Rough figures, taken from calculations and perturbed at random

When N migration by the vacancy mechanism in HfO2 (space group Pca21) (polar orthorhombic, on O's site, paired with a vacancy of O, charge -1) is calculated with approximate r²SCAN (remark: The program warned of excitonic_instability at the lowest form or on the highest hop, so an electronic state may not be the lowest; At the highest saddle the closed shell isn't the lowest electronic state; If the spin changes on the way, to 2 unpaired electrons, the barrier in HSE06 could be as low as 3.03 eV), the migration energy barrier along the [0 0 1] direction is 3.17 eV.